| Formula | Space group | Case | Method | Valence band maximum below the vacuum level [eV] |
|---|---|---|---|---|
| K3B6O10Cl(10-17) slab | R3m | - | ML-r2SCAN+rVV10 | 5.43 |
| SbGaS4 | P-1 | (001) surface | ML-r2SCAN+rVV10 | 6.37 |
| BaTi2O4 | Pmmn | (102) surface | ML-r2SCAN+U+rVV10 | 2.48 |
| Cu4O(PO4)2 | P-1 | (03-1) surface | ML-DFT (r2SCAN) | 6.82 |
| AlLi3F6(0001) slab | P-3c1 | - | ML-DFT (r2SCAN) | 8.53 |
| AgCeP4O12(010) slab | P21/c | - | ML-r2SCAN+U | 6.02 |
| TaBa3As3O(001) slab | Pnma | - | ML-r2SCAN+rVV10 | 3.40 |
| VAgK2Te4(001) slab | Fddd | - | ML-r2SCAN+rVV10 | 4.54 |
| ZrSrO3(0001) slab | P63/mmc | - | ML-DFT (r2SCAN) | 4.99 |
| V2KRbTe2O12(010) slab | C2221 | - | ML-DFT (r2SCAN) | 6.01 |
| Lu5B9O21(100) slab | P2/c | - | ML-DFT (r2SCAN) | 6.60 |
| InYSeS(0001) slab | P-6m2 | - | ML-r2SCAN+rVV10 | 4.81 |
| TiCaO3(10-10) slab | P63/mmc | - | ML-DFT (r2SCAN) | 5.64 |
| Ba2MgMoO6 | Fm-3m | (110) surface | ML-DFT (PBEsol) | 5.48 |
| CuBiAs2Se6(11-20) slab | R-3 | - | ML-r2SCAN+rVV10 | 5.26 |
| ScY3S6(10-1) slab | P21/m | - | ML-r2SCAN+rVV10 | 5.92 |